Output of a DFT surrogate for materials that may not exist (not calculations)

compound, space group, case, method, heat of solution from its element [eV]
Sn (tin), R-3m, dilute Mn impurity, ML-r2SCAN+rVV10, 1.02